Surrogate-model predictions for possibly hypothetical materials.

| Crystal | Symmetry | Method | E_f [eV per atom] |
|---|---|---|---|
| Ti4CrCo10Ag5 | R-3m | ML-r2SCAN | 0.02 |